Surrogate-model predictions

The V_S-Cu_i pair in 2H-WS2 (space group P63/mmc) was studied in surrogate HSE06 (remark: shallow levels aren't counted), where its ε(0/-1) above the valence band maximum equals 1.12 eV.

Al on Ca's site next to Ta on Ca's site in CaF2 (space group Fm-3m) was studied in ML-estimated HSE06 (remark: shallow levels aren't counted), where its position of the +3/+2 level above the VBM equals 4.77 eV.

A Ti_Cu substitution paired with a Be_i interstitial in Cu2O (space group Pn-3m) was studied in surrogate HSE06 (remark: shallow levels aren't counted), where its position of the +2/+1 level above the VBM equals 0.66 eV.

The Al_Hf-Cu_i complex in m-HfO2 was studied in surrogate HSE06 (remark: shallow levels aren't counted), where its ε(+2/+1) above the valence band maximum equals 0.81 eV.

Within surrogate HSE06, Ge on Zn's site next to W on Zn's site in InGaZnO4 (space group P2/m) (an ordered alloy) (remark: shallow levels aren't counted) is found to have a +2/+1 level, VBM-referenced of 2.94 eV.

The V_Zr defect immediately neighbouring Al on the Zr sublattice in monoclinic ZrO2 (space group P21/c) was studied in surrogate HSE06 (remark: shallow levels aren't counted), where its thermodynamic charge transition level (-3/-5) from the valence band equals 2.31 eV.

The nearest-neighbour pair of one Be atom in an interstitial position and the La-on-Ga substitution in alpha-GaN was studied in estimated HSE06 (remark: shallow levels aren't counted), where its ε(+1/0) referenced to the valence band edge equals 3.19 eV.

Within estimated HSE06, an interstitial Ni atom immediately neighbouring Re occupying one Ga site in β-Ga2O3 (remark: shallow levels aren't counted) is found to have a +1/0 thermodynamic level (from VBM) of 3.45 eV.

C on La's site next to interstitial Ni in hexagonal La2O3 was studied in ML-HSE06 (remark: shallow levels aren't counted), where its +4/+3 level, VBM-referenced equals 0.79 eV.

Within estimated HSE06, Se at a site normally held by Si as a nearest neighbour of an interstitial C atom in 4H-SiC (remark: shallow levels aren't counted) is found to have a +3/+2 thermodynamic level (from VBM) of 0.03 eV.

Within ML-HSE06, a C_i interstitial beside a Ga atom occupying a C site in diamond (remark: shallow levels aren't counted) is found to have a (-1/-2) level measured from the valence band maximum of 4.3 eV.

A Mn_Si substitution paired with a phosphorus atom occupying a silicon site in β-Si3N4 was studied in surrogate HSE06 (remark: shallow levels aren't counted), where its ε(+2/+1) − E_V equals 0.52 eV.

Within ML-HSE06, the C_N-Mn_Si complex in sinoite (Si2N2O) (remark: shallow levels aren't counted) is found to have a -1/-2 ionization level above the VBM of 4.02 eV.

Within estimated HSE06, a sodium interstitial beside carbon replacing a germanium atom in α-quartz GeO2 (remark: shallow levels aren't counted) is found to have an energy of the 0/-1 transition above the valence band top of 4.52 eV.

Substitutional N on the O sublattice next to a vacancy on the O site in wurtzite BeO was studied in ML-HSE06 (remark: shallow levels aren't counted), where its 0/-1 level relative to the VBM equals 4.85 eV.

A complex of a bromine atom occupying an oxygen site and tungsten on the aluminum site in theta-Al2O3 (space group C2/m) was studied in ML-predicted HSE06 (remark: shallow levels aren't counted), where its transition level for +1/0 relative to the VBM equals 4.93 eV.

Within surrogate HSE06, P occupying one Ga site directly beside one Cr atom in an interstitial position in zinc-blende GaAs (remark: shallow levels aren't counted) is found to have a transition level above valence band (+2/+1) of 0.48 eV.

C on the Si sublattice and Te substituting for O on neighbouring sites in alpha-quartz SiO2 was studied in ML-predicted HSE06 (remark: shallow levels aren't counted), where its transition level above valence band (+2/+1) equals 1.48 eV.

Within ML-HSE06, Ca substituting for Ti as a nearest neighbour of one N atom in place of a host O atom in anatase TiO2 (space group I41/amd) (remark: shallow levels aren't counted) is found to have a 0/-3 level, VBM-referenced of 2.45 eV.

The C_O-Mn_i complex in HfZrO4 (space group Pc) (an ordered alloy) was studied in ML-estimated HSE06 (remark: shallow levels aren't counted), where its position of the +3/+1 level above the VBM equals 2.56 eV.

Within surrogate HSE06, the Fe_B-V_B complex in c-BAs (remark: shallow levels aren't counted) is found to have an energy of the 0/-1 transition above the valence band top of 0.83 eV.

The O-on-Sb substitution paired with F at an interstitial site at nearest-neighbour distance in zinc-blende GaSb was studied in ML-predicted HSE06 (remark: shallow levels aren't counted), where its ε(0/-2) above the valence band maximum equals 0.72 eV.

A single Sr atom replacing Mo adjacent to the Na_Mo substitutional defect in 2H-MoS2 (space group P63/mmc) was studied in ML-predicted HSE06 (remark: shallow levels aren't counted), where its (-2/-3) level measured from the valence band maximum equals 1.17 eV.

A single Zn atom replacing In and a single In vacancy side by side in bixbyite In2O3 (space group Ia-3) was studied in ML-predicted HSE06 (remark: shallow levels aren't counted), where its +1/0 charge-state transition energy above the VBM equals 1.03 eV.

The As-on-Si substitution immediately neighbouring one Al atom in place of a host Si atom in zircon-type HfSiO4 was studied in ML-predicted HSE06 (remark: shallow levels aren't counted), where its energy of the -2/-4 transition above the valence band top equals 6.83 eV.

C on O's site next to Sn on Zn's site in wurtzite ZnO was studied in ML-predicted HSE06 (remark: shallow levels aren't counted), where its transition level above valence band (+1/0) equals 2.33 eV.

Within surrogate HSE06, aluminum replacing a silicon atom paired with a manganese atom at an interstitial site in zircon, ZrSiO4 (remark: shallow levels aren't counted) is found to have a transition level above valence band (-1/-2) of 6.12 eV.

The Cl_i-O_i complex in zinc-blende ZnSe was studied in estimated HSE06 (remark: shallow levels aren't counted), where its (+1/0) level measured from the valence band maximum equals 0.72 eV.

Lu on Sc's site next to W on Sc's site in bixbyite Sc2O3 was studied in ML-HSE06 (remark: shallow levels aren't counted), where its ε(-2/-3) referenced to the valence band edge equals 5.67 eV.

The Cu_i-Mn_i complex in silicon was studied in estimated HSE06 (remark: shallow levels aren't counted), where its transition level above valence band (+1/0) equals 0.7 eV.

Within ML-predicted HSE06, an Al atom occupying a Ti site paired with interstitial Cl in tetragonal SrTiO3 (remark: shallow levels aren't counted) is found to have a transition level for -1/-2 relative to the VBM of 2.73 eV.

Cl on S's site next to Zr on Zn's site in zinc-blende ZnS was studied in estimated HSE06 (remark: shallow levels aren't counted), where its thermodynamic charge transition level (+3/+1) from the valence band equals 1.61 eV.